## arsenopyrite-type RhSb2, point defect Fe_{Sb}
ML-HSE06 results
remark: further charges may be stable
transition level above valence band (+1/0): 0.01 eV

## InGaAs (In fraction 0.875)–Al0.125Ga0.875As0.1875Sb0.8125 heterointerface, strained to In0.125Ga0.875P (001)
ML-HSE06 with spin–orbit coupling results
remark: this method failed a lab check
hole barrier from the first layer into the second: -0.63 eV

## BiGaIr2O6 (P21/m, #11), point defect Ir_{Ga}
ML-HSE06 results
remark: further charges may be stable
transition level above valence band (+1/0): 0.40 eV

## CaMgScPO6 (P21/m, #11)
ML-r²SCAN+U+rVV10 results
bulk modulus: 143 GPa

## InSbO4 (P21/c, #14), point defect Cl_{O}
ML-r²SCAN with HSE06 band edges results
remark: further charges may be stable
transition level above valence band (+1/0): 2.70 eV

## glassy Ag0.67As0.06Se0.24S0.03
ML-r²SCAN results
remark: a learned potential made the glass
static dielectric constant: 20.9

## Sc2Ni2Sn (P4/mbm)
ML-PBEsol with spin–orbit coupling results
phonon-limited resistivity at 300 K: 28.5 μΩ cm

## C30H36S4 (P-1, #2), 300 K
ML-r²SCAN+rVV10 results
isotopically pure lattice thermal conductivity: 1.56 W/(m K)